A machine-learned model estimated all of the following values to approximate the stated functional; they are not calculations or measurements. Some random noise has been added.

This section concerns interstitial tungsten bound to a monovacancy with two Ge substituted in its first shell in diamond cubic elemental silicon (Fd-3m), whose trap binding energy (last interstitial only, all species neutral, positive if trapped) in ML-estimated hybrid DFT (HSE06) is 3.0 eV.
Next is Au (111)/C40-type TaSi2 (10-11) with 0.60 ML of zirconium between film and substrate (remark: not checked against measurements), where ML-estimated DFT (r2SCAN) puts the interfacial work of separation at 2.76 J m⁻².
The binding energy (positive if they attract) (between neutral defects) for the (Hf_Sn–La_Sn) defect complex in α-SnO, according to ML-estimated hybrid DFT (HSE06), is about -0.31 eV.
Within ML-estimated DFT (r2SCAN), the interfacial segregation energy for an extra boron atom between lattice sites placed at the NbSi2 (CrSi2 type)-on-SiGe (001) interface (remark: an idealized interface) comes to about -4.04 eV.
The entry for the interface between W (110) and rock salt-type TiC (001) containing 3.6e14 atoms/cm² of hydrogen (remark: this method has passed no lab check, and failed one on pairs that react) records the ML-estimated r2SCAN+rVV10 relaxed separation work (lower of the values for leaving the impurity on the film or on the substrate) as 3.4 J m⁻².
As for WSi2 on Ge (001) with the manganese interstitial at the interface (remark: an idealized interface), the segregation energy (minimum dopant energy over interface sites minus its energy within the semiconductor) with ML-estimated DFT (r2SCAN) comes out at -2.7 eV.
In the ML-estimated r2SCAN+rVV10 description of the Ba (110)/CuAl2-type Ta2Si (112) junction incorporating 8.4e14 boron atoms per square centimetre (remark: this method has passed no lab check, and failed one on pairs that react), the work of separation (relaxed, with the impurity staying on whichever surface gives the lower energy) is about 2.3 J m⁻².
Based on ML-estimated hybrid DFT (HSE06), the Eb for neutral defects (positive if bound) for F on Ge's site next to Ni on Ge's site in diamond-cubic Ge (Fd-3m) is estimated at about 1.1 eV.
When substitutional Pt adjacent to substitutional Nb in diamond cubic Si is treated with ML-estimated hybrid DFT (HSE06), the binding energy (positive if they attract) (between neutral defects) is 2.1 eV.
ML-estimated r2SCAN+rVV10 puts the interfacial work of separation (both surfaces relaxed, impurity retained by the one that binds it more strongly) for scheelite-type HfGeO4 (001) covered first with 6.8 atoms of hydrogen per square nanometre and then with Au (001) (remark: this method failed a lab check: a work of adhesion's change between two substrates) at 0.72 J m⁻².
System: a complex of the sodium interstitial and substitutional aluminum (Na_i–Al_Si) in Si; functional: ML-estimated hybrid DFT (HSE06); binding energy (positive if they attract) (between neutral defects): 1.7 eV.
At the ML-estimated r2SCAN+rVV10 level, the relaxed separation work (lower of the values for leaving the impurity on the film or on the substrate) for Ca (111) bonded to rock salt-type TiN (110) with 4.0 fluorine atoms per square nanometre in between (remark: this method has passed no lab check, and failed one on pairs that react) is 2.3 J m⁻².
The short answer is that the ML-estimated DFT (r2SCAN) film-substrate work of separation (including relaxation, with the impurity remaining on the surface where it is more stable) for the Ni (111)/Al2O3 (11-20) (corundum type) junction incorporating 7.0 atoms of hydrogen per square nanometre (remark: not checked against measurements) is 0.6 J m⁻².
Within the ML-estimated hybrid DFT (HSE06) approximation, the binding energy E_b (neutral pair from neutral constituents, positive means attraction) for the complex formed by zirconium at the silicon position and platinum at an interstitial site in zinc-blende SiGe (ordered alloy structure) takes the value 1.5 eV.
The ML-estimated hybrid DFT (HSE06) functional places the E_bind (positive if bound) for neutral defects for the As_Zr–As_O pair in monoclinic ZrO₂ (P2₁/c) at 4.38 eV.
The table lists the ML-estimated hybrid DFT (HSE06) complex binding energy (neutral defects, isolated defects minus complex) for the Co_Hf–V_O center in hafnium dioxide (Pca21) as 4.3 eV.
Here the interfacial work of separation for the Au (001)/aluminium diboride-type ScB2 (10-11) stack with 7.2e14 atoms/cm² of chromium between the layers (remark: this method has passed no lab check, and failed one on pairs that react) is given by ML-estimated r2SCAN+rVV10 as 3.6 J m⁻².
